Estimates from a network trained on simulations for real and hypothetical materials:

With an ML model of a dielectric-dependent hybrid+SOC, we obtain for the junction between Y0.5Bi0.5LuO3 and BaTi0.25Ge0.75O3 grown on LaScO3(001) (remark: this method failed a lab check) a hole barrier from the first layer into the second of 1.0 eV. Calculations on Zr in Ir at 450 K with ML-r2SCAN meta-GGA yield a free energy of segregation to grain boundaries of -0.8 eV. Calculations on Ba4BeZn3Cl16 (space group I4mm) with ML-r2SCAN+rVV10 yield a mean electron effective mass of 0.5 electron masses. Calculations on the (01-12) Ta3Nb6Hg2B16 surface (space group R-3m) with an ML model of the study of adsorption in HSE06 (starting from r2SCAN's structures) yield an adsorption energy of O by HSE06 of -1.3 eV. Calculations on KAgBe2F6 (space group C2/c) with ML-r2SCAN meta-GGA (remark: without LO-TO splitting) yield a highest zone-center phonon frequency of 857 cm⁻¹. With ML-r2SCAN+rVV10, we obtain for amorphous Sr35Si33Al32 oxynitride with 85% N (remark: a learned potential made the glass) a Young's modulus of 124 GPa. With ML-r2SCAN+rVV10, we obtain for monolayer PbI2 on Ni(111) a unrelaxed work of separation of 0.6 J/m². Calculations on a Nb2Se3/c-BN(110) stack with ML-r2SCAN with HSE06 band edges (remark: this method failed a lab check) yield an electron barrier of 3.0 eV. Calculations on the Ca2N–1L-h-BN interface with ML-r2SCAN+rVV10 yield a unrelaxed work of separation of 0.4 J/m². With ML-r2SCAN+rVV10, we obtain for monolayer MoSSe (S side down) on ZrSiS a unrelaxed work of separation of 0.3 J/m². Calculations on a-Sn0.64Zn0.19Te0.13Ga0.04O1.79 with ML-r2SCAN+rVV10 (remark: a learned potential made the glass) yield a density of 6.2 g/cm³. Calculations on NiCu4Zn5 (space group P4/mmm) with ML-r2SCAN meta-GGA yield a formation energy of -0.1 eV per atom. With ML-HSE06 hybrid DFT, we obtain for the (10-2) AgInSi2O6 surface (space group C2/c) (from the bulk band edges) an ionization potential of 7.6 eV. With ML-HSE06 hybrid DFT, we obtain for yttrium phosphate (YPO4) (space group P6222) a predicted band gap of 7.2 eV. Calculations on an Al_{i} center in Al2Ge4O11 (space group P-1) with ML-HSE06 hybrid DFT (remark: further charges may be stable) yield a transition level above valence band (0/-1) of 4.2 eV. With ML-r2SCAN+rVV10, we obtain for Cs2Si2S5 (space group C2/c) a mean electron effective mass of 1.2 electron masses. With ML-r2SCAN+rVV10, we obtain for La6H11ClSe2O (space group P-1) a mean electron effective mass of 1.8 electron masses. Calculations on Mg8WO4(SO4)7 (space group Cmm2) (carriers: electrons) with ML-HSE06 with spin-orbit coupling where it matters, over all directions yield a mean electron effective mass of 9 electron masses. Calculations on Ba6SbPSeN (space group P4/mbm) with ML-DFT (PBEsol) yield a predicted band gap of 0.0 eV. With ML-r2SCAN+rVV10, we obtain for SrPr2Sc2O7 (space group Cmc21) a mean electron effective mass of 1.1 electron masses. With ML-r2SCAN with HSE06's shift, we obtain for amorphous Ge10In14Te76 (remark: a learned potential made the glass; this method failed a lab check) a predicted Tauc gap of 0.6 eV. Calculations on GdZrTaO6 (space group Pna21) with ML-r2SCAN meta-GGA yield a bulk modulus of 180 GPa. With ML-DD-RSH-CAM with spin-orbit coupling, we obtain for Mg2ZnCdHg4S8 (space group P-1) a predicted band gap of 2.3 eV. With ML-r2SCAN with HSE06 band edges, we obtain for a Ti2N/Si(111) stack, with interfacial O (remark: this method failed a lab check) an electron barrier of 0.4 eV.